FrPbF3 [R3c], Fr vacancy, at the allowed chemical potentials that minimize its formation energy; ML-r²SCAN+rVV10 with HSE06 band edges (remark: further charges may be stable); formation energy (charge 0, Fermi level at VBM): 1.31 eV